Machine-learning estimates, not calculations

Calculations on Br on O's site next to interstitial Li in baddeleyite-type HfO2 with ML-predicted HSE06 (remark: shallow levels aren't counted) yield a ε(+4/+2) referenced to the valence band edge of 0.62 eV.